Surrogate-model predictions

| crystal | space group | system | functional | remark | result |
|---|---|---|---|---|---|
| 2H-MoS2 | P63/mmc | Ga on S's site next to interstitial Ni | ML-predicted HSE | - | binding energy (positive if they attract) (Fermi level at the conduction band's bottom) 0.48 eV |
| GaN | - | defect pair of Ge substituting for Ga and Ta substituting for Ga (Ge_Ga–Ta_Ga) | ML-estimated HSE | - | binding energy (positive if they attract) (Fermi level at the conduction band's bottom) 0.08 eV |
| zincblende ZnS | F-43m | defect pair of In substituting for Zn and C at an interstitial site (In_Zn–Cᵢ) | surrogate HSE | shallow levels aren't counted | transition level above valence band (+3/+2) 0.32 eV |
| Ga2O3 | C2/m | Pd migration by the interstitial mechanism, β-phase, charge +3 | ML-estimated r²SCAN | - | migration barrier 0.81 eV |
| ZnO | - | defect pair of Hf substituting for Zn and a missing O atom (Hf_Zn–v_O) | surrogate HSE | shallow levels aren't counted | transition level above valence band (+4/+2) 0.87 eV |
| AlN | - | defect pair of La substituting for Al and Zn substituting for Al (La_Al–Zn_Al) | estimated HSE | - | binding energy (positive if they attract) (La_Al(0) + Zn_Al(0) → La_Al–Zn_Al(0)) 0.5 eV |
| ordered Hf₀.₅Zr₀.₅O₂ | Pc | defect pair of K substituting for Hf and Ta substituting for Hf (K_Hf–Ta_Hf), atomically ordered alloy | ML-estimated HSE | shallow levels aren't counted | transition level above valence band (-4/-6) 5.49 eV |
| monoclinic HfO₂ | P2₁/c | defect pair of As substituting for O and Ca substituting for Hf (As_O–Ca_Hf) | ML-HSE | - | binding energy (positive if they attract) (As_O(+5) + Ca_Hf(-2) → As_O–Ca_Hf(+3)) 3.19 eV |
| hexagonal La₂O₃ | - | defect pair of S substituting for O and Te substituting for O (S_O–Te_O) | surrogate HSE | - | binding energy (positive if they attract) (S_O(0) + Te_O(0) → S_O–Te_O(0)) 0.59 eV |
| Si2N2O | Cmc21 | S migration by the interstitial mechanism, orthorhombic, charge +2 | ML-predicted r²SCAN | - | migration barrier 0.95 eV |
| diamond cubic Si | Fd-3m | Y on Si's site next to interstitial Si | ML-estimated HSE | - | binding energy (positive if they attract) (Y_Si(-1) + Si_i(+2) → Y_Si–Si_i(+1)) 1.94 eV |
| zircon-type ZrSiO₄ | - | defect pair of Fe substituting for Zr and Ni substituting for Zr (Fe_Zr–Ni_Zr) | surrogate HSE | shallow levels aren't counted | transition level above valence band (+1/0) 0.66 eV |
| cubic In₂O₃ | - | defect pair of K substituting for In and K substituting for In (K_In–K_In) | ML-HSE | shallow levels aren't counted | transition level above valence band (-3/-4) 2.13 eV |
| 4H-SiC | P63mc | F on Si's site next to Sc on Si's site | ML-HSE | - | binding energy (positive if they attract) (Fermi level at the valence band's top) 1.33 eV |
| β-Si3N4 | P63/m | C on N's site next to C on Si's site | surrogate HSE | shallow levels aren't counted | transition level above valence band (0/-1) 2.16 eV |
| monoclinic ZrO₂ | - | defect pair of a missing Zr atom and Cu at an interstitial site (v_Zr–Cuᵢ) | ML-predicted HSE | - | binding energy (positive if they attract) (Fermi level at mid-gap) 3.69 eV |
| diamond (C) | - | defect pair of a substitutional Mg impurity and a substitutional Zn impurity (Mg_C–Zn_C) | ML-HSE | - | binding energy (positive if they attract) (Mg_C(0) + Zn_C(-1) → Mg_C–Zn_C(-1)) 5.71 eV |
| α-Al2O3 | R-3c | Cd on Al's site next to Zn on Al's site | ML-predicted HSE | shallow levels aren't counted | transition level above valence band (0/-1) 1.06 eV |
| zincblende Si₀.₅Ge₀.₅ | - | defect pair of F substituting for Si and N substituting for Ge (F_Si–N_Ge), atomically ordered alloy | ML-estimated HSE | - | binding energy (positive if they attract) (Fermi level at the conduction band's bottom) 1.7 eV |
| rhombohedral LaAlO₃ | R-3c | defect pair of Zn substituting for La and Na at an interstitial site (Zn_La–Naᵢ) | estimated HSE | shallow levels aren't counted | transition level above valence band (0/-2) 4.85 eV |
| rutile GeO₂ | - | defect pair of Sn substituting for Ge and a missing Ge atom (Sn_Ge–v_Ge) | surrogate HSE | shallow levels aren't counted | transition level below conduction band (-3/-4) 1.62 eV |
| zinc-blende GaAs | F-43m | Mo on Ga's site next to interstitial O | surrogate HSE | shallow levels aren't counted | transition level above valence band (+2/+1) 0.13 eV |
| MgO | - | defect pair of Al substituting for Mg and C substituting for O (Al_Mg–C_O) | ML-estimated HSE | - | binding energy (positive if they attract) (Fermi level at the conduction band's bottom) 1.7 eV |
| alpha-quartz SiO2 | P3221 | S on O's site next to interstitial F | surrogate HSE | shallow levels aren't counted | transition level above valence band (+3/+2) 0.12 eV |
| CuAu-type In₀.₅Ga₀.₅As | - | defect pair of Mg substituting for In and a missing Ga atom (Mg_In–v_Ga), atomically ordered alloy | estimated HSE | - | binding energy (positive if they attract) (Mg_In(-1) + v_Ga(-1) + h⁺ → Mg_In–v_Ga(-1)) 0.19 eV |
| cubic Sc2O3 | Ia-3 | C on Sc's site next to S on O's site | ML-predicted HSE | - | binding energy (positive if they attract) (Fermi level at mid-gap) 2.09 eV |
| InGaZnO₄ | P2/m | defect pair of Al substituting for Ga and Y substituting for Zn (Al_Ga–Y_Zn), atomically ordered alloy | ML-estimated HSE | - | binding energy (positive if they attract) (Al_Ga(0) + Y_Zn(+1) → Al_Ga–Y_Zn(+1)) 0.05 eV |
| Ge | - | defect pair of Be at an interstitial site and F at an interstitial site (Beᵢ–Fᵢ) | surrogate HSE | - | binding energy (positive if they attract) (Fermi level at the valence band's top) 0.83 eV |